Estimated by a model fitted to DFT

crystal & method & remark & work of separation W_sep [J m-2] \\
\hline
6H SiC(0001)A/hexagonal K3Sb(0001) interface & ML-predicted r²SCAN+rVV10 & - & 1.2 \\
half-Heusler YNiSb(110)/cubic MgSe2(100) interface & ML-predicted r²SCAN+rVV10 & - & 1.6 \\
tetragonal ZrAl3(001)/tetragonal La2O2Te(102) interface & ML-predicted r²SCAN+rVV10 & this method failed a lab check: work of separation & 1 \\
tetragonal NbP(001)/cubic KBr(100) interface & ML-predicted r²SCAN+rVV10 & this method failed a lab check: work of separation & 0.6 \\
cubic ThO2(110)/monoclinic SrAl4O7(110) interface & ML-predicted r²SCAN+rVV10 & - & 2.2 \\
P63/mmc Zr(10-10) on C2/c Pd5B2(100) & ML-predicted r²SCAN+rVV10 & - & 4.7 \\
tetragonal PaAs2(001)/tetragonal Sr3Ti2O7(001) interface & ML-predicted r²SCAN+rVV10 & this method failed a lab check: work of separation & 1.1 \\
body-centered cubic V(100)/kesterite-type Cu2ZnGeTe4(001) interface & ML-predicted r²SCAN+rVV10 & this method failed a lab check: work of separation & 2.8 \\
cubic ScB12(111)/face-centered cubic Pt(100) interface & ML-predicted r²SCAN+rVV10 & - & 5.3 \\
CsCl-type PrMg(100)/hexagonal PbI2(0001) [4H polytype] interface & ML-predicted r²SCAN+rVV10 & this method failed a lab check: work of separation & 1.1 \\
fcc Cu(110)/A15 W(111) interface & ML-predicted r²SCAN+rVV10 & - & 4.9 \\
3C-Ag(111)/rhombohedral CsICl2(01-12) interface & ML-predicted r²SCAN+rVV10 & this method failed a lab check: work of separation & 0.4 \\
full-Heusler Co2FeAl(110)/β-Mn-type Mo3Al2C(110) interface & ML-predicted r²SCAN+rVV10 & - & 3.8 \\
Al3Sc(111)/Mo-terminated Mo3Si(110) interface & ML-predicted r²SCAN+rVV10 & this method has passed no lab check, and failed one on pairs that react & 3.8 \\
Pb(111) on ZrO2(001) (baddeleyite structure) & ML-predicted r²SCAN+rVV10 & this method failed a lab check: a work of adhesion's change between two substrates & 0.5 \\
orthorhombic Cu2SnTe3(010)/cubic HfC(100) interface & ML-predicted r²SCAN+rVV10 & - & 0.9 \\
rhombohedral CdCl2(0001)/distorted antiperovskite Ca3AsN(110) interface & ML-predicted r²SCAN+rVV10 & - & 0.6 \\
B2 YbIn(111)/rhombohedral NaScO2(10-14) interface & ML-predicted r²SCAN+rVV10 & this method failed a lab check: work of separation & 0.8 \\
cubic RbAu(110)/1:2 ordered perovskite Ba3MgNb2O9(10-12) interface & ML-predicted r²SCAN+rVV10 & - & 0.8 \\
orthorhombic Zr2Se(100)/cubic YZn(110) interface & ML-predicted r²SCAN+rVV10 & - & 1.9 \\
hexagonal ScB2(11-20)/cubic TbHg(110) interface & ML-predicted r²SCAN+rVV10 & - & 3.1 \\
W(110) on HfSi(111) (FeB structure) & ML-predicted r²SCAN+rVV10 & this method has passed no lab check, and failed one on pairs that react & 4.4 \\
CsCl-type HoRh(111)/hexagonal WS2(0001) interface & ML-predicted r²SCAN+rVV10 & this method failed a lab check: work of separation & 1.3 \\
hexagonal Tb(0001)/cubic ZrIr3(111) interface & ML-predicted r²SCAN+rVV10 & - & 4.1 \\
cubic HfW2(111)/orthorhombic Zr3AlN(010) interface & ML-predicted r²SCAN+rVV10 & - & 4.7 \\
Fm-3m ZrN(100) on Pm-3n Mo3Ge(110) & ML-predicted r²SCAN+rVV10 & - & 3.2 \\
Fd-3m YNi2(110) on Fd-3m Ge(111) & ML-predicted r²SCAN+rVV10 & this method failed a lab check: work of separation & 3.1 \\
CsCl-type YAg(111)/SiC(100) (F-43m) interface & ML-predicted r²SCAN+rVV10 & this method failed a lab check: work of separation & 3.9 \\
trigonal Ge2As2Te5(0001)/monoclinic XeF3(10-1) interface & ML-predicted r²SCAN+rVV10 & - & 0.8 \\
MgCu2-type NdPt2(110)/γ-Sr2GeSe4(100) interface & ML-predicted r²SCAN+rVV10 & this method failed a lab check: work of separation & 1.4 \\
rhombohedral AgInO2(01-12)/rhombohedral Y6WO12(01-12) interface & ML-predicted r²SCAN+rVV10 & - & 1.1 \\
hexagonal K3P(0001)/orthorhombic RuGa2(001) interface & ML-predicted r²SCAN+rVV10 & - & 0.8 \\